ML-r²SCAN+rVV10 gives BeSb2 [R-3m] a formation enthalpy of 0.12 eV atom⁻¹. ML-r2SCAN meta-GGA predicts that Rb6Nb5Ga2Ge9 [P1] has a shear modulus of 15.8 GPa. ML-r²SCAN with hybrid band edges predicts that amorphous Si0.8Al0.2O1.9 on GaAs (remark: a learned potential made the glass; this method failed a lab check) has a conduction band offset (insulator relative to the semiconductor) of 3.80 eV. ML-r²SCAN+rVV10 with HSE06 band edges predicts that TiN(001) on BaWO4(101) (scheelite structure) has an n-type Schottky barrier of 1.13 eV. an ML model of a dielectric-dependent hybrid with spin–orbit coupling gives β-Al0.75In0.5Ga0.75O3/β-(Al0.25Ga0.75)2O3, (010) orientation, at the in-plane lattice constant of β-Al0.5Ga1.5O3 (remark: this method failed a lab check) a conduction band lineup (second layer measured from the first layer) of 0.60 eV. ML-HSE06 hybrid DFT gives antisite indium on the nitrogen sublattice in YIn2N3 [Pnma] (remark: further charges may be stable) a (+/0) thermodynamic transition level above the valence band edge of 1.42 eV. an ML model of the study of adsorption in HSE06+D4 (starting from r²SCAN's structures) gives the (100) surface of MgHfO3 (magnesium hafnate) [Pnma] an oxygen adsorption energy E_ads at the HSE06-D4 level of 2.23 eV. ML-HSE06 hybrid DFT gives Mg5Al10Ga9O6 [P4/mbm] an estimated band gap E_g of 0.00 eV. ML-r2SCAN meta-GGA predicts that CuSnO2 [Pmna] has a κ_L (avg., isotopically pure, 300 K, r2SCAN-BTE) of 6.7 W/(m K). ML-r2SCAN meta-GGA gives a dilute Sn solute in W [Im-3m] a heat of solution with respect to the pure elemental solute of 1.84 eV. ML-r²SCAN+rVV10 with HSE06 band edges predicts that Na3P(10-10) grown on MgTe(10-10) has a valence band lineup (film measured from the substrate) of 1.28 eV. ML-r²SCAN+rVV10 predicts that P213 RhSi(111) on Pm-3m HoRh(110) (remark: this method failed a lab check) has an interface separation energy of 3.62 J m-2. ML-r2SCAN meta-GGA predicts that BaPd2SnBi [P21/m] has a plasma energy ħω_p of 3.98 eV. ML-r2SCAN meta-GGA gives SrBa2O3 [R3m] (at T = 300 K) a lattice thermal conductivity κ_pure of isotopically pure material of 3.15 W/(m K). ML-r²SCAN+rVV10 gives RbSnICl2 [P21/m] an average electron effective mass of 0.62 m₀. ML-r²SCAN+rVV10 with HSE06 band edges predicts that NiSb2(010)/Ta2O5(100) (remark: this method failed a lab check) has an n-type Schottky barrier of 0.70 eV. ML-HSE06 with spin–orbit coupling gives InAs/In0.125Ga0.875As0.5625Sb0.4375, (001) orientation, at the in-plane lattice constant of InP (remark: this method failed a lab check) a conduction band lineup (second layer measured from the first layer) of 0.53 eV. ML-r²SCAN+U predicts that Bi2CuZrO6 [Pnn2] has an estimated band gap E_g of 1.85 eV. ML-r2SCAN meta-GGA gives Ti10Al3Bi3 [P-62m] a plasma energy ħω_p of 1.76 eV. ML-r2SCAN meta-GGA gives a BiPb/HfSiO4 gate stack (remark: a learned potential made the glass) an ideal work of separation with unrelaxed surfaces of 0.15 J m-2. ML-r²SCAN, quasi-harmonic to first order gives MgAl4Ga2Co5 [Immm] a mean linear thermal expansion coefficient at 300 K from r2SCAN of 11.0 ×10⁻⁶ K⁻¹. ML-r2SCAN meta-GGA predicts that NiB/4H-SiC(0001) has an interfacial energy γ of 1.46 J m-2. ML-r²SCAN+rVV10 gives amorphous Ge33Se32Te35 (remark: a learned potential made the glass) a Young's modulus of 19.5 GPa. ML-r²SCAN with hybrid band edges predicts that the Lu0.8Sr0.2O1.4/4H-SiC interface (remark: a learned potential made the glass; this method failed a lab check) has a conduction band offset (insulator relative to the semiconductor) of -0.14 eV.